Neural-network predictions for materials that may not exist

Task: estimate the ML-DFT (r2SCAN) result for LaPdAg (130) (Cmcm, no. 63).
Answer: CO adsorption energy using the regularized-restored SCAN (r²SCAN) functional -1.22 eV

Task: estimate the ML-DFT (r2SCAN) result for the (100) surface of TiNi2Bi (P4/nmm).
Answer: OH adsorption energy using the regularized-restored SCAN (r²SCAN) functional -1.53 eV